Estimates from a network trained on simulations.

Co5Ge3 (space group C2/c) by ML-r2SCAN, quasi-harmonic to first order -> direction-averaged linear expansion coefficient αL(300 K) computed with the r2SCAN functional 14 ppm/K
Cu5Pd6Fe (space group Cmmm, orthorhombic) by ML-r²SCAN -> αV/3 at 300 K 13 ppm/K
BiAlAg2S4 (space group I-4, tetragonal) by ML-r²SCAN -> αV/3 at 300 K 7 ppm/K
ScFe6B6 (space group P6/mmm) by ML-r2SCAN, quasi-harmonic to first order -> direction-averaged linear expansion coefficient αL(300 K) computed with the r2SCAN functional 7 ppm/K
FeZnNb6 (space group Pm-3n, cubic) by ML-r2SCAN, quasi-harmonic to first order -> direction-averaged linear expansion coefficient αL(300 K) computed with the r2SCAN functional 7 ppm/K
C22H16N2O (space group P1, triclinic) by ML-r²SCAN -> αV/3 at 300 K 21 ppm/K
Se4O9 (space group R-3, rhombohedral) by ML-r2SCAN+rVV10, quasi-harmonic to first order -> direction-averaged linear expansion coefficient αL(300 K) computed with the r2SCAN functional 22 ppm/K
Ca3Cu12SiGe3C (space group P21) by ML-r2SCAN+rVV10, quasi-harmonic to first order -> direction-averaged linear expansion coefficient αL(300 K) computed with the r2SCAN functional 15 ppm/K
Bi3Al4AsO12 (space group Pnma, orthorhombic) by ML-r2SCAN, quasi-harmonic to first order -> direction-averaged linear expansion coefficient αL(300 K) computed with the r2SCAN functional 7 ppm/K
NiLa2Te (space group C2/c, monoclinic) by ML-r2SCAN+rVV10, quasi-harmonic to first order -> direction-averaged linear expansion coefficient αL(300 K) computed with the r2SCAN functional 11 ppm/K
In9Ga3Te2Se9S (space group P2) by ML-r2SCAN, quasi-harmonic to first order -> direction-averaged linear expansion coefficient αL(300 K) computed with the r2SCAN functional 9 ppm/K
Au4Fe (space group C2/c, monoclinic) by ML-r²SCAN -> αV/3 at 300 K 18 ppm/K
HfAl2 (space group Cmcm) by ML-r²SCAN -> αV/3 at 300 K 9 ppm/K
La5Te7 (space group C2/m) by ML-r²SCAN -> αV/3 at 300 K 12 ppm/K
CaAu (space group Cmcm) by ML-r²SCAN -> αV/3 at 300 K 17 ppm/K
InIr4Ta3 (space group P4/mmm, tetragonal) by ML-r2SCAN, quasi-harmonic to first order -> direction-averaged linear expansion coefficient αL(300 K) computed with the r2SCAN functional 8 ppm/K
Cu2CaGe (space group P21/c, monoclinic) by ML-r2SCAN, quasi-harmonic to first order -> direction-averaged linear expansion coefficient αL(300 K) computed with the r2SCAN functional 17 ppm/K
Cu3Dy3Sb4 (space group I-43d, cubic) by ML-r2SCAN, quasi-harmonic to first order -> direction-averaged linear expansion coefficient αL(300 K) computed with the r2SCAN functional 14 ppm/K
NpAuTe2 (space group P-3m1, trigonal) by ML-r2SCAN, quasi-harmonic to first order -> direction-averaged linear expansion coefficient αL(300 K) computed with the r2SCAN functional 17 ppm/K
CaMn2P2 (space group P-3m1) by ML-r2SCAN, quasi-harmonic to first order -> direction-averaged linear expansion coefficient αL(300 K) computed with the r2SCAN functional 12 ppm/K
Pt21In7V3Mn (space group Fm-3m, cubic) by ML-r2SCAN, quasi-harmonic to first order -> direction-averaged linear expansion coefficient αL(300 K) computed with the r2SCAN functional 10 ppm/K
Sn3SrO4 (space group P-62c, hexagonal) by ML-r2SCAN, quasi-harmonic to first order -> direction-averaged linear expansion coefficient αL(300 K) computed with the r2SCAN functional 15 ppm/K
K2EuWO8N (space group Ibca, orthorhombic) by ML-r2SCAN, quasi-harmonic to first order -> direction-averaged linear expansion coefficient αL(300 K) computed with the r2SCAN functional 18 ppm/K
SnZrCa12O16 (space group P-421m, tetragonal) by ML-r²SCAN -> αV/3 at 300 K 11 ppm/K